formula & space group & system & method & ionization energy [eV] \\
\hline
orthorhombic Be2GaPN4 & Pnma & (210)-oriented surface, from the bulk band edges & ML-HSE06 & 7.2 \\
monoclinic C8H8N2S2 & P2_1/c & (010)-oriented surface, from the bulk band edges & ML-HSE06 & 5.8 \\